Machine-learning estimates, not calculations

According to ML-estimated HSE06, Bi on C's site next to S on C's site in C in Fd-3m (remark: shallow levels aren't counted) has a depth of the +1/0 level below the CBM of 1.71 eV. At the ML-estimated HSE06 level, a nearest-neighbor pair of a Sb_Zn substitution and Cl in place of one O atom in wurtzite ZnO (remark: shallow levels aren't counted) shows a +4/+2 thermodynamic level below the CBM of 1.38 eV. At the surrogate HSE06 level, a C atom occupying an O site next to Zn substituting for Y in bixbyite Y2O3 (remark: shallow levels aren't counted) shows a +3/+1 thermodynamic level below the CBM of 2.51 eV. At the surrogate HSE06 level, a nearest-neighbor pair of I on the Si site and substitutional Ca on the Si sublattice in diamond cubic Si in Fd-3m (remark: shallow levels aren't counted) shows a +1/0 level below the conduction band minimum of 0.08 eV. At the ML-predicted HSE06 level, the C_O-Co_i pair in sapphire (Al2O3) (remark: shallow levels aren't counted) shows a E_C − ε(+2/+1) of 5.4 eV. At the surrogate HSE06 level, tellurium replacing an oxygen atom beside oxygen replacing a nitrogen atom in sinoite (Si2N2O) (remark: shallow levels aren't counted) shows a transition level below conduction band (+1/-1) of 2.37 eV. According to ML-estimated HSE06, fluorine at a nitrogen site next to a rhenium atom occupying a gallium site in wurtzite GaN (remark: shallow levels aren't counted) has a depth of the +1/0 level below the CBM of 0.51 eV. At the ML-predicted HSE06 level, a complex of substitutional arsenic on the nitrogen sublattice and a Na_i interstitial in wurtzite AlN (remark: shallow levels aren't counted) shows a transition level below conduction band (+3/+2) of 5.39 eV. According to ML-HSE06, Ca on In's site next to Si on In's site in bixbyite In2O3 (remark: shallow levels aren't counted) has a +2/+1 level below the conduction band minimum of 2.24 eV. At the surrogate HSE06 level, substitutional Ag on the Ti sublattice next to Hf replacing a Ti atom in rutile TiO2 (remark: shallow levels aren't counted) shows a ε(-1/-3) measured down from the conduction band edge of 2.25 eV. At the surrogate HSE06 level, Se on O's site next to a vacancy of O in monoclinic ZrO2 (remark: shallow levels aren't counted) shows a transition level below conduction band (+6/+4) of 4.79 eV. According to ML-HSE06, a nearest-neighbor pair of Nb replacing a Be atom and Ga on the Be site in wurtzite BeO in P63mc (remark: shallow levels aren't counted) has a depth of the -3/-4 level below the CBM of 0.34 eV. At the surrogate HSE06 level, Br on O's site next to W on Hf's site in monoclinic HfO2 (remark: shallow levels aren't counted) shows a distance of the +3/+2 level below the conduction band of 3.19 eV. At the estimated DFT-HSE06 level, a pair made of vanadium in an interstitial position and P replacing Si in alpha-quartz SiO2 in P3_221 (remark: shallow levels aren't counted) shows a (2-/-) thermodynamic transition level below the conduction band edge of 0.18 eV. According to estimated HSE06, Be substituting for Ga paired with K at a site normally held by Ga at nearest-neighbour distance in zinc-blende GaAs in F-43m (remark: shallow levels aren't counted) has a transition level below conduction band (-2/-3) of 0.38 eV. According to ML-HSE06, In on Sr's site next to Ta on Sr's site in tetragonal SrTiO3 in I4/mcm (remark: shallow levels aren't counted) has a distance of the +3/+2 level below the conduction band of 0.32 eV. At the surrogate HSE06 level, Cr at an interstitial site immediately neighbouring the F_O substitutional defect in InGaZnO4 in P2/m (an ordered alloy) (remark: shallow levels aren't counted) shows a charge transition level (+4/+3) below the conduction band minimum of 2.14 eV. At the surrogate HSE06 level, a Cd_Ga substitution paired with F substituting for P in zinc-blende GaP (remark: shallow levels aren't counted) shows a transition level below conduction band (0/-1) of 0.75 eV. At the ML-predicted HSE06 level, S on O's site next to interstitial Cu in β-Ga2O3 (remark: shallow levels aren't counted) shows a transition level below conduction band (+1/-1) of 0.05 eV. According to surrogate HSE06, Fe substituting for Si next to a Ti_Si substitution in zinc-blende SiC (remark: shallow levels aren't counted) has a charge transition level (+1/0) below the conduction band minimum of 1.76 eV. According to surrogate HSE06, a nearest-neighbor pair of an extra, interstitial Fe atom and N at a Te site in ZnTe in F-43m (remark: shallow levels aren't counted) has a ε(0/-1) measured down from the conduction band edge of 0.91 eV. According to ML-estimated HSE06, a complex of beryllium substituting for silicon and iron replacing a silicon atom in hafnon (HfSiO4) (remark: shallow levels aren't counted) has a distance of the -1/-2 level below the conduction band of 5.23 eV. At the ML-HSE06 level, substitutional S on the N sublattice paired with a Cr_i interstitial in c-BN (remark: shallow levels aren't counted) shows a CBM-referenced depth of ε(+1/0) of 1.5 eV. At the estimated HSE06 level, La on Hf's site next to interstitial Li in Hf0.5Zr0.5O2 in hafnia's polar orthorhombic form, with Hf and Zr in alternate (001) planes (remark: shallow levels aren't counted) shows a depth of the +1/0 level below the CBM of 4.96 eV. According to ML-predicted HSE06, the nearest-neighbour configuration of substitutional Fe on the In site and one N atom in place of a host P atom in zinc-blende InP (remark: shallow levels aren't counted) has a ε(0/-1) measured down from the conduction band edge of 0.73 eV. According to ML-estimated HSE06, the nearest-neighbour pair of a single As atom replacing Ge and a single Li interstitial in SiGe, ordered as zinc blende (the real alloy is random) (remark: shallow levels aren't counted) has a E_C − ε(+2/0) of 0.27 eV.